Predictions of a model fitted to DFT for real and hypothetical materials.

crystal; functional; remark; n-SBH [eV]
Sb(0001)/single-layer PtTe2 junction; ML-r2SCAN+rVV10 with HSE06 band edges; this method failed a lab check; 0.4
TaSe2/single-layer TiS3 junction; ML-r2SCAN+rVV10 with HSE06 band edges; this method failed a lab check; 0.8
Pb(110)/single-layer WSi2N4 junction; ML-r2SCAN+rVV10 with HSE06 band edges; this method failed a lab check; 0.6
TaSe2/single-layer arsenene junction; ML-r2SCAN+rVV10 with HSE06 band edges; this method failed a lab check; 1.7
TiS2/single-layer SnSe junction; ML-r2SCAN+rVV10 with HSE06 band edges; this method failed a lab check; 1.6
NiTe2/single-layer HfS2 junction; ML-r2SCAN+rVV10 with HSE06 band edges; this method failed a lab check; 0.3
Fe(100)/single-layer BiOCl junction; ML-r2SCAN+rVV10 with HSE06 band edges; this method failed a lab check; -0.6
AuIn2(111)/single-layer MoS2 junction; ML-r2SCAN+rVV10 with HSE06 band edges; this method failed a lab check; 0.4
NiTe2/single-layer SnS2 junction; ML-r2SCAN+rVV10 with HSE06 band edges; this method failed a lab check; 0.3
NbC(100)/single-layer PtTe2 junction; ML-r2SCAN+rVV10 with HSE06 band edges; this method failed a lab check; 0.5
Mo(100)/single-layer MoS2 junction; ML-r2SCAN+rVV10 with HSE06 band edges; this method failed a lab check; 0.8
Zr(0001)/single-layer GaS junction; ML-r2SCAN+rVV10 with HSE06 band edges; this method failed a lab check; 1.7
Cr(100)/single-layer GeSe junction; ML-r2SCAN+rVV10 with HSE06 band edges; this method failed a lab check; 1.0
Zn(0001)/single-layer HfS2 junction; ML-r2SCAN+rVV10 with HSE06 band edges; this method failed a lab check; 0.3
NiSi2(111)/single-layer antimonene junction; ML-r2SCAN+rVV10 with HSE06 band edges; this method failed a lab check; 0.9
Al(111)/single-layer WSSe (Se side down) junction; ML-r2SCAN+rVV10 with HSE06 band edges; this method failed a lab check; 0.9